Read every value below as a machine-learned estimate of what the stated method would give, not as a calculation or measurement. Some random noise has been added.

The value we adopt for the ML-estimated r2SCAN segregation energy (dopant energy at the best interface site minus that inside the semiconductor) of the Pd_i defect at the interface of Ge (111) with an overlayer of Zr2Si (remark: an idealized interface) is about -3.29 eV.
Turning to Zn on a host lattice site at the interface of Si (001) with an overlayer of amorphous SiO1.22N0.52 (remark: an idealized interface; a learned potential made the glass), the ML-estimated r2SCAN interfacial segregation energy amounts to about -0.23 eV.
Turning to a single O interstitial at an interface site in the ScRh3/Si (110) stack (remark: an idealized interface), the ML-estimated r2SCAN segregation energy (best interface site versus semiconductor bulk, negative values favour pile-up) amounts to -1.1 eV.
For an extra Hf atom between lattice sites at the interface of Ge (110) with an overlayer of ErSi (CrB type) (remark: an idealized interface), the ML-estimated r2SCAN segregation energy (negative when the best interface site is more stable than a site inside the semiconductor) is -2.7 eV.
[ML-estimated r2SCAN] The segregation energy per dopant atom for the O interstitial at the plane of contact between YGa6 and SiGe (110) (remark: an idealized interface) is -1.5 eV.
For reference, the ML-estimated r2SCAN segregation energy (best interface site versus semiconductor bulk, negative values favour pile-up) for a substitutional Se atom at the interface of Ge (001) with an overlayer of PdIn (remark: an idealized interface) is about -2.0 eV.
In this work, the dopant segregation energy (best interface site relative to the semiconductor interior, negative if the interface is preferred) for Be on the Si sublattice at the interface that Si (001) forms with amorphous TiO2 (remark: an idealized interface; a learned potential made the glass) at the ML-estimated r2SCAN level is -0.9 eV.
For reference, the ML-estimated r2SCAN interfacial segregation energy for one Ag atom in an interstitial position sitting between the ErAu film and the Si (111) surface (remark: an idealized interface) is -1.8 eV.
Applied to amorphous Sc0.9Hf0.1O1.55 on Si (001) with H at an interstitial site at the interface (remark: an idealized interface; a learned potential made the glass), ML-estimated r2SCAN gives the dopant segregation energy (best interface site relative to the semiconductor interior, negative if the interface is preferred) as about -1.0 eV.
[ML-estimated r2SCAN] The energy of segregation (dopant at the optimal interface site minus dopant in the semiconductor) for the Pd/Si (001) interface with interstitial Mo (remark: an idealized interface) is -2.4 eV.
Going by ML-estimated r2SCAN, the best-site segregation energy (interface minus semiconductor interior) for P substituting for Si placed at the amorphous Lu0.8Ti0.2O1.6-on-Si (001) interface (remark: an idealized interface; a learned potential made the glass) should be -0.4 eV.
The ML-estimated r2SCAN value of the interface segregation energy (referenced to the dopant inside the semiconductor, negative if the best interface site attracts it) for a single S interstitial located at the Si (001)/V2H (relaxed from COD 2300580) boundary (remark: an idealized interface) is -3.6 eV.
The short answer is that the ML-estimated r2SCAN interface segregation energy (referenced to the dopant inside the semiconductor, negative if the best interface site attracts it) for an interstitial Cr atom sitting between the Sc film and the SiGe (110) surface (remark: an idealized interface) is -2.3 eV.
With the ML-estimated r2SCAN functional, the solute segregation energy (energy with the dopant at its preferred interface site less that with it in the semiconductor) for Na at an interstitial site in the interfacial region of Mo/SiGe (110) (remark: an idealized interface) works out to about -1.6 eV.
